Estimates, from a fitted model

ML-estimated Debye temperature [K]
CrGe₂: 470
Hf₀.₁₉N₀.₈₁: 380
Nb₀.₈Ni₀.₉₂Co₀.₀₈Sb: 320
BaCu₃Os₄O₁₂ (Im3̄, No. 204): 420
Zr9Pd9.9As1.1: 240
LaGa₂Ni₂ (I4/mmm, No. 139): 230
BaCuSb: 250
K₆In₂SiAs₄O₁₈: 350
Nb₁.₅₆Mn₁.₄₄: 430
CuIr₂Te₃.₈S₀.₂: 160
EuAl₁.₁Ga₂.₉: 280
Se₀.₉₉Mo₀.₀₁O₃: 240
Er₂ZnS₄: 280
SrAl₀.₉₃Ga₀.₀₇Ge: 260
Ba3Na6Ge3As8: 230
Hf₄Pd₂O (Fd3̄m, No. 227): 180
MnBi₃Pd (Cmmm, No. 65): 110
ErCr₄Al₈: 510
Zr₄V₂O: 290
LuCr₆Si₆: 620
MnSi₂P₄: 450
ScFe₂Y₉: 250
SmCdBr₅: 150
Na₁₅In₄: 170
Sr₂Ru₀.₆₇Fe₀.₃₃O₄: 420
Te₂In₂N₃: 230
CoTe₁.₃₂Se₀.₆₈: 280
TaAs7Pt2: 310
Sb₀.₉₈Nb₀.₈₆B₀.₀₂Ni: 310
Re₀.₄₈Mo₀.₅₂: 380
YGa₉Ni₃: 370
W1.95Fe0.05GeC: 370